Every entry in this file is a machine-learned estimate of what the listed functional would return, not a calculated or measured result. Some random noise has been added.

Our ML-predicted r2SCAN estimate of the dopant segregation energy (best interface site relative to the semiconductor interior, negative if the interface is preferred) for N on a host lattice site at the Rh2Sb (relaxed from COD 7222905)/Si(001) interface (remark: an idealized interface) is -1.7 eV.
For a system consisting of one Ta atom in an interstitial position in the interfacial region of MgY/SiGe(001) (remark: an idealized interface), the ML-predicted r2SCAN segregation energy (best interface site versus semiconductor bulk, negative values favour pile-up) is -1.5 eV.
When Mg on a host lattice site where HfGe meets Si(001) (remark: an idealized interface) is treated with ML-predicted r2SCAN, the dopant segregation energy (positive if the dopant prefers the semiconductor interior to every interface site) is about -3.2 eV.
The short answer is that the ML-predicted r2SCAN segregation energy (best interface site versus semiconductor bulk, negative values favour pile-up) for the Ta interstitial in the interfacial region of VNi3/Si(110) (remark: an idealized interface) is -2.7 eV.
For Zn at an interstitial site at the interface of Ge(111) with an overlayer of W (remark: an idealized interface), ML-predicted r2SCAN gives the segregation energy (minimum dopant energy over interface sites minus its energy within the semiconductor) as about -2.2 eV.
The entry for one B atom in an interstitial position at the buried interface of Y (hcp)-covered Ge(001) (remark: an idealized interface) records the ML-predicted r2SCAN segregation energy (dopant energy at the best interface site minus that inside the semiconductor) as about -2.9 eV.
Q: What is the ML-predicted r2SCAN minimum segregation energy (interface minus semiconductor interior, at the most favourable site) for the Nb3Ge/Si(111) heterointerface hosting F at an interstitial site (remark: an idealized interface)? A: -1.8 eV.
If you need the segregation energy (negative when the best interface site is more stable than a site inside the semiconductor) for an interstitial Sc atom at the buried interface of ZrSi-covered Ge(110) (remark: an idealized interface), ML-predicted r2SCAN gives about -2.9 eV.
